Estimates, from a fitted model

Columns: ML-estimated room-temperature thermal conductivity [W/(m K)]; ML-estimated Debye temperature [K]
LiZnPb intermetallic 32 195
HoHSe (F-43m) 4.5 323
zinc tin sulfide (Zn$_{3}$SnS) 13 225
SrRuSe3 1.8 211
calcium cadmium zinc phosphide (Ca$_{0.95}$Cd$_{1.2}$Zn$_{0.8}$P$_{2}$) 3.1 341
P$_{7}$Au$_{3}$Sn (P2$_{1}$/m) 3.0 301
tin lead oxide (SnPbO$_{2}$) (Pnma) 2.6 236
zirconium cerium antimonide (Zr$_{1.81}$Ce$_{0.19}$Sb) 4.2 251
Lu$_{2}$Ti$_{6}$Er$_{2}$Y$_{2}$O$_{21}$ 1.6 524
Dy2O1.2S1.8 4.1 322
silver hafnium sulfide (Ag$_{4}$HfS$_{4}$) 0.39 167
AuCl4NaO12 1.5 215
Ag0.01In0.99P 33 298
copper chromium tin sulfide (CuCr$_{0.2}$Sn$_{1.8}$S$_{4}$) 1.2 261
Mg2Ge0.28Si0.72 4.0 541
aluminum iridium oxide (Al$_{5}$Ir$_{3}$O$_{12}$) 12 577
cesium bismuth telluride (CsBiTe$_{2}$) (Fm-3m) 0.56 144
potassium copper sulfide (K$_{2}$Cu$_{3}$S$_{4}$) 3.3 257
TaCoP 9 424
Nb1.128Se1.96O0.04 2.2 225
MgRb$_{2}$Si$_{3}$Se$_{8}$ 0.75 181
Co$_{5}$Ca$_{3}$Si$_{9}$O$_{26}$ 3.4 594
Sc$_{0.5}$Yb$_{1.5}$Si$_{2}$O$_{7}$ 3.9 523
Ba0.036Gd2.964Fe5O12 4.4 495